# Properties predicted by machine learning (not simulated directly)

With ML-r²SCAN+rVV10 with HSE06 band edges, we obtain for the Bi2Se3O10 (100)/Li3NbO4 (100) heterointerface a barrier height for holes going from Bi2Se3O10 to Li3NbO4 of -0.72 eV.
Calculations on the monoclinic SrTcN3(110) surface in C2/c, monoclinic (from the bulk band edges) with ML-HSE06 yield a VBM depth below vacuum of 5.86 eV.
Calculations on germanium silicon lanthanum oxynitride glass (Ge0.36Si0.33La0.31O0.981N0.576) with ML-r²SCAN with HSE06's shift (remark: a learned potential made the glass; this method failed a lab check) yield a predicted Tauc gap of 4.13 eV.
Calculations on orthorhombic Pb2InGaTe5 in Pna21, orthorhombic with ML-GW (G₀W₀@r²SCAN) yield a predicted energy gap of 1.52 eV.
With ML-rev-vdW-DF2, we obtain for rhombohedral Ba3Cu3Si2 in R-3m, rhombohedral a predicted energy gap of 0.00 eV.
With ML-r²SCAN+rVV10 with HSE06 band edges, we obtain for the RbHoSe2 (0001)/GaSe (0001) [P63/mmc] heterointerface (remark: 4f levels left out) a barrier height for holes going from RbHoSe2 to GaSe of 1.64 eV.
With ML-r²SCAN, we obtain for the monoclinic AlTa3O9(110) surface in C2/c, monoclinic a VBM depth below vacuum of 8.06 eV.
Calculations on amorphous SiO2/HfO2 with a mixed-oxide dipole layer (50% B, 50% Mg, 10.9×10¹⁴ cations/cm²) with ML-r²SCAN (remark: a learned potential made the glass; this method failed a lab check; the HfO2 is largely crystalline) yield a threshold voltage shift of -0.281 V.
With ML-HSE06, we obtain for amorphous Ti49Al33Sb18 oxide (remark: a learned potential made the glass) a predicted band gap including tail states of 4.06 eV.
Calculations on the (10-14) surface of MgZnS2 in R32 with ML-r²SCAN+rVV10 yield a VBM depth below vacuum of 6.30 eV.
With ML-r²SCAN, we obtain for Nb in Ru at 850 K a grain-boundary segregation free energy ΔG_seg of -0.32 eV.
With ML-r²SCAN with hybrid band edges, we obtain for the interface between a-GaLaO3 and InGaAs2 (remark: a learned potential made the glass; this method failed a lab check) a conduction band offset (GaLaO3 relative to InGaAs2) of 2.22 eV.